# Learned estimates of DFT results (not first-principles results)

Formula, Space group, System, Method, Remark, Result
V3NbO8, Amm2, -, ML-PBEsol+U, without LO-TO splitting, highest Γ-point phonon frequency 804 cm⁻¹
TaNi2B2, I4/mmm, -, ML-DFT (r2SCAN), -, estimated E_gap 0.00 eV
stannic selenide (SnSe2), P-4m2, (001) surface, ML-r2SCAN+rVV10, -, ionization potential (IP) 5.91 eV
AlLa2AsO7, Imma, -, ML-r2SCAN+U, -, m_h* 1.78 m0
Lu2Ti2O7(110) deposited on LaCuO2(01-12), -, -, ML-r2SCAN+rVV10 with HSE06 band edges, -, VBM of the film relative to the substrate -1.63 eV
amorphous Ti52Sr28Si20 oxide, -, -, ML-r2SCAN+rVV10, a learned potential made the glass, E_form -3.30 eV atom⁻¹
AuPd5SnAg2K2, R3m, -, ML-DFT (r2SCAN), -, E_form -0.18 eV atom⁻¹
amorphous Ge26Ag7Te56Se11, -, -, ML-DFT (r2SCAN), a learned potential made the glass, static relative permittivity ε_r 27.1
CdNa2GeS4, Pmn2_1, "Na vacancy migration, ion charge: 1, path: the easiest", ML-HSE06 on a learned potential's paths, -, migration energy barrier 0.41 eV
Hf2Se3S, P-3m1, "Hf and Se on each other's sites, charge: 0", ML-r2SCAN+rVV10, -, formation energy of a close antisite pair 8.15 eV
amorphous Bi56Ge44 oxide, -, -, ML-r2SCAN+rVV10, a learned potential made the glass, Young's modulus 51.4 GPa
96SiO2·4SrO glass, -, -, ML-hybrid DFT (HSE06), a learned potential made the glass, estimated energy gap including band tails 5.88 eV
Cr2ScAs2F17, P-1, -, ML-r2SCAN+U+rVV10, -, E_form -2.84 eV atom⁻¹
Ta(110)/CaMoO4(112) interface, -, -, ML-r2SCAN+rVV10, this method failed a lab check, reversible work per unit area to separate the interface into two free surfaces 2.18 J m-2
Al4LaSi3, C2/c, "La–Si antisite pair, charge: 0", ML-DFT (r2SCAN), -, formation energy of a close antisite pair 3.67 eV
fcc copper, -, isolated Pd impurity, ML-DFT (r2SCAN), -, solution energy relative to the elemental solute -0.33 eV
(010) Cr2Sn2O7 surface, C2/m, from the bulk band edges, ML-DFT (r2SCAN), -, ionization potential (IP) 5.91 eV
In0.25Al0.5625Ga0.1875As–In0.75Ga0.25As0.8125Sb0.1875 heterointerface on GaSb(001), -, -, ML-HSE06+SOC, this method failed a lab check, VBM of the first layer relative to the second layer -0.21 eV
amorphous Si74Y19Al7 oxynitride with 8% N, -, -, an ML model of a learned potential, -, dens. 2.89 g/cm^3
Pd2Nb5Ti, P-4m2, -, ML-DFT (r2SCAN), -, shear elastic modulus 75 GPa
Zn3BeSe4, P-43m, (110) surface, ML-RPBE, -, ΔE_Cl (RPBE) 0.48 eV
I solute in Ni at 550 K, -, -, ML-DFT (r2SCAN), -, free energy of grain boundary segregation -1.33 eV
(01-14) Sn16Cu15Cs surface, P-3m1, -, ML-r2SCAN+rVV10, -, surface energy γ 0.79 J m-2
I-4 Cu2ZnSnS4(100) on Ia-3 Ho2O3(110), -, -, ML-r2SCAN+rVV10, this method failed a lab check, work per unit area to separate the interface into two free surfaces 0.72 J m-2